Properties predicted by machine learning (not simulated directly)

ML-r2SCAN with spin–orbit coupling gives C7H3AgN2O6 (space group P2_1/c) a conduction spin splitting of 0.0 meV.
ML-r2SCAN with spin–orbit coupling predicts that C12H10O3N2Sb (space group P-1) has a conduction spin splitting of 0.0 meV.
ML-r2SCAN with spin–orbit coupling gives Cs2CdH4 (space group I4mm) a conduction spin splitting of 0.1 meV.
ML-r2SCAN with spin–orbit coupling predicts that Os16H16CaO5S (space group Cmc2_1) has a conduction spin splitting of 18.0 meV.
ML-r2SCAN with spin–orbit coupling gives Ge15H12BrNO (space group P2_1) a conduction spin splitting of 1.5 meV.
ML-r2SCAN with spin–orbit coupling predicts that Mn6AsPF6 (space group P-1) has a conduction spin splitting of 0.0 meV.
ML-r2SCAN with spin–orbit coupling predicts that SrZnNF (space group P4/nmm) has a conduction spin splitting of 0.0 meV.
ML-r2SCAN with spin–orbit coupling gives YLuO3 (space group C2) a conduction spin splitting of 0.1 meV.
ML-r2SCAN with spin–orbit coupling predicts that CaYGa3O7 (space group P2_1) has a conduction spin splitting of 0.0 meV.
ML-r2SCAN with spin–orbit coupling gives PrMoO4Br (space group R3m) a conduction spin splitting of 0.0 meV.
ML-r2SCAN with spin–orbit coupling predicts that RbV2SbO8 (space group P-3) has a conduction spin splitting of 0.0 meV.
ML-r2SCAN with spin–orbit coupling gives PbHfSe3 (space group Pnma) a conduction spin splitting of 0.0 meV.
ML-r2SCAN with spin–orbit coupling gives Li3InBr6 (space group C2/c) a conduction spin splitting of 0.0 meV.
ML-r2SCAN with spin–orbit coupling gives Zn3Be11S13 (space group P1) a conduction spin splitting of 0.0 meV.
ML-r2SCAN with spin–orbit coupling gives La3Cd6Te4At3S5 (space group P-1) a conduction spin splitting of 0.0 meV.
ML-r2SCAN with spin–orbit coupling predicts that Zr2HCl3 (space group P-6m2) has a conduction spin splitting of 4.5 meV.
ML-r2SCAN with spin–orbit coupling predicts that ordered RbI0.8Cl0.2 (space group Immm) has a conduction spin splitting of 0.0 meV.
ML-r2SCAN with spin–orbit coupling gives KCo2S3 (space group Cmce) a conduction spin splitting of 0.0 meV.
ML-r2SCAN with spin–orbit coupling predicts that Rb8Zr3AsBr23 (space group Fm-3m) has a conduction spin splitting of 0.0 meV.
ML-r2SCAN with spin–orbit coupling predicts that Sr2ZrTe4 (space group Pbam) has a conduction spin splitting of 0.0 meV.
ML-r2SCAN with spin–orbit coupling predicts that C14H17ClO3Se (space group P2_1) has a conduction spin splitting of 0.0 meV.
ML-r2SCAN with spin–orbit coupling predicts that K3LaO3 (space group P63/mmc) has a conduction spin splitting of 0.0 meV.
ML-r2SCAN with spin–orbit coupling gives BiGa7Al24N32 (space group Cm) a conduction spin splitting of 0.1 meV.
ML-r2SCAN with spin–orbit coupling predicts that Sr2GaInSe5 (space group Cmc2_1) has a conduction spin splitting of 0.0 meV.
ML-r2SCAN with spin–orbit coupling predicts that C6H7IN2S (space group P-1) has a conduction spin splitting of 0.0 meV.
ML-r2SCAN with spin–orbit coupling predicts that C5H12CaCl3N (space group Cc) has a conduction spin splitting of 0.0 meV.
ML-r2SCAN with spin–orbit coupling gives Na6TaP3H6O16 (space group Pna2_1) a conduction spin splitting of 0.1 meV.
ML-r2SCAN with spin–orbit coupling predicts that BiMoO4Cl (space group Pca21) has a conduction spin splitting of 52.2 meV.
ML-r2SCAN with spin–orbit coupling predicts that RbNaY6Tl4F24 (space group P-1) has a conduction spin splitting of 0.0 meV.
ML-r2SCAN with spin–orbit coupling predicts that Ba4Sb2Te (space group I-42d) has a conduction spin splitting of 0.0 meV.
ML-r2SCAN with spin–orbit coupling gives BaPbSn2Se4 (space group P2/m) a conduction spin splitting of 0.0 meV.
ML-r2SCAN with spin–orbit coupling predicts that CsLiSnSe2 (space group C2/m) has a conduction spin splitting of 0.0 meV.